InPaO$_4$ (C2/c, No. 15), Cl substituting for O (Cl$_\text{O}$) by ML-r2SCAN with HSE06 band edges (remark: further charges may be stable) => transition level above valence band (+1/0) 3.76 eV